## Na<sub>4</sub>CdFe<sub>2</sub>P<sub>5</sub>PdO<sub>19</sub> (C2, monoclinic)
ML-PBEsol+U results
ε<sub>s</sub>: 11.1